Estimates, from a fitted model

For each compound: ML-estimated energy gap [eV]; ML-estimated volume per atom [Å³]
Rb2Ge2Zn3S8, 3.3, 24.9
Ga1.7Cu0.3Se2.1, 1.9, 23.4
Cs3Sn2P5S18, 2.8, 27.5
Si0.97Pt0.03 [Ia-3], 0.58, 18.50
Sb2Tl2P7HO24, 4.3, 13.87
SbF2.9H0.1, 5.3, 15.97
Ge4S3O, 1.7, 20.8
Cd0.714Si0.117Sn0.078Se, 1.9, 26.7